Please note that all values here are machine-learned estimates of the indicated method's results, not actual calculations or measurements. Some random noise has been added.

Evaluating the binding energy E_b (neutral defects, > 0 is attractive) for the (Ti_B + W_B) complex in zinc blende boron monoarsenide with estimated HSE06 gives -0.37 eV.
The binding energy (positive if they attract) (between neutral defects) that estimated HSE06 assigns to the (Bi_Te + Pt_Zn) complex in zinc telluride is 2.18 eV.
Note on diamond-cubic germanium (Fd-3m) containing Zn at an interstitial site attached to the Se2V cluster: attachment energy (one extra neutral interstitial joining a neutral cluster, positive if bound) with estimated HSE06 is 3.4 eV.
For La2SiO5(100) coated with Pt(001), with Zr at 0.69 monolayer coverage at the boundary (remark: not checked against measurements), the relaxed separation energy per unit area expected from estimated r2SCAN is about 1.1 J m⁻².
For a complex of interstitial Fe and a Ru atom occupying a Ce lattice site in ceria (CeO$_{2}$) (Fm-3m), the estimated HSE06 association energy for neutral pair from neutral constituents (positive if bound) is 3.45 eV.
According to estimated r2SCAN, the segregation energy (minimum dopant energy over interface sites minus its energy within the semiconductor) for the Fe_i defect in the interfacial region of C49-TiSi2 (C49)/SiGe(110) (remark: an idealized interface) equals -3.1 eV.
At the estimated HSE06 level, the pairing energy (neutral defects, positive if bound) for Pt incorporated on the Ga sublattice adjacent to Na at an interstitial site in GaSb (gallium antimonide) is 0.8 eV.
If estimated r²SCAN+rVV10 is used for the Pb(001)/YF3(001) boundary decorated with Cr at a coverage of 1.10 ML (remark: this method failed a lab check: a work of adhesion's change between two substrates), the resulting relaxed film-substrate work of separation is 0.6 J m⁻².
The estimated HSE06 result for the binding energy Eb (neutral defects, positive means attraction) of a substitutional As impurity at the S site neighboring a substitutional H impurity at the S site in zincblende ZnS (F-43m) is about 1.3 eV.
With the estimated r2SCAN functional, the bulk-to-interface transfer energy (dopant energy at the best interface site minus that in the semiconductor) for Pd at an interstitial site in the interfacial region of WC/Si(001) (remark: an idealized interface) works out to -1.71 eV.
In this work, the binding energy (positive if they attract) (between neutral defects) for Na on Al's site next to Te on O's site in theta-Al2O3 (C2/m) at the estimated HSE06 level is about 2.9 eV.
Within estimated HSE06, the binding energy of the complex (neutral pair from neutral constituents, positive means attraction) for B-site Mg next to B-site P in h-boron nitride (P63/mmc) comes to about 5.20 eV.
This section concerns an interface holding B at 0.20 monolayer coverage between Fe(110) and BaO-terminated BaTiO3(001) (remark: not checked against measurements), whose relaxed film-substrate work of separation in estimated r2SCAN is about 1.4 J m⁻².
